ML-r2SCAN+rVV10 gives P63/m Nb3Te4(10-10) on P4/nmm NdOBr(001) a shortest distance across of 2.9 Å.
ML-r2SCAN+rVV10 gives the Ba-Hg-Bi compound Ba2Hg2Bi (Immm) a highest plasma frequency of 4.4 eV.
ML-DFT-r2SCAN predicts that the Y-Nb-Zn-Ga compound YNbZn2Ga (P4/mmm) has a density of 6.8 g/cm³.
ML-r2SCAN+rVV10 gives NaMgScCl6 (sodium magnesium scandium chloride) (P-31c) a hole density of states mass of 8 m_e.